Machine-learned estimates follow: all values approximate what the named method would give, and none is a calculation or measurement. Some random noise has been added.

Here the pairing energy for neutral defects (> 0 is attractive) for Co_i–Vac_O in θ-aluminum(III) oxide is given by surrogate HSE06 as 3.6 eV.
Method: surrogate HSE06; property: binding energy (positive if they attract) (between neutral defects); structure: substitutional iron on the silicon site complexed with a gold interstitial in zinc-blende SiGe (long-range-ordered alloy); value: 2.08 eV.
For RuAl (110) on HfO2 (111) (baddeleyite structure) with 8.2 Al atoms per square nanometre where the two meet (remark: this method failed a lab check: a work of adhesion's change between two substrates), the relaxed adhesion energy (work per area to split the interface, minimized over which surface keeps the impurity) at the surrogate r²SCAN+rVV10 level of theory is 1.9 J m-2.
In the surrogate HSE06 description of a pair made of iron replacing silicon and platinum replacing germanium in zinc blende Si$_{0.5}$Ge$_{0.5}$ (ordered alloy phase), the binding energy of the complex (neutral pair from neutral constituents, positive means attraction) is 0.3 eV.
Going by surrogate HSE06, the E_b for neutral defects (positive if bound) for Bi on Si's site next to Y on Ge's site in zinc-blende SiGe (F-43m, an ordered alloy) should be about 2.2 eV.
The surrogate r²SCAN value of the relaxed work of separation (cost per unit area of detaching the film, with the impurity on the more favourable face) for the Au (001)/VC (001) (rock salt type) junction incorporating F at a dose of 5.3e14 cm^-2 (remark: not checked against measurements) is about 0.5 J m-2.
For a film of Ni (111) on Al2O3 (11-20) (corundum structure) with B at a coverage of 0.43 ML at the interface (remark: not checked against measurements), the work of separation expected from surrogate r²SCAN is 1.5 J m-2.
The surrogate HSE06 prediction for the interstitial trapping energy of a single Co interstitial trapped by a vacancy decorated with two As on adjacent substitutional sites in Ge (remark: all defects neutral) is 3.1 eV.
Result for the TiGe2/Si (111) heterointerface hosting an extra S atom between lattice sites (remark: an idealized interface), surrogate r²SCAN level, segregation energy (final minus initial energy as the dopant leaves the semiconductor interior for the best interface site): -3.21 eV.
